Estimates, from a fitted model

For each compound: ML-estimated bulk modulus [GPa]; ML-estimated volume per atom [Å³]; ML-estimated Debye temperature [K]
Ba0.1Zn0.9S2O7 = 34 13.04 362
Re0.09Mo0.91B2 = 300 8.77 755
cerium iron oxide (CeFeO3) = 170 11.97 448
intermetallic CeNiAl5 = 90 18.02 437
La4B2Se9 = 55 25.0 224
tantalum tetraiodide (TaI4) = 16 36.6 108
Be0.5Mg0.5O = 180 8.27 991
Hf3W2S3O9 = 90 16.27 293
LaLi5 = 16 25.5 220
Ti3AlON = 190 12.01 633
intermetallic Sn7Fe3 = 90 19.35 289
Na7SbO6 = 61 13.15 466
NaBiGe3O8 = 66 13.67 342
Gd2Mn2O7 = 200 11.33 526
Sb0.98P0.02 = 40 30.2 206
NbGe1.96Sn0.04 = 150 16.44 472